Compound & Symmetry & Theory & Interband ε2 (2 eV) \\
\hline
Ta2Mn3Ga & R-3m, no. 166 & ML-DFT (r2SCAN) & 27.0 \\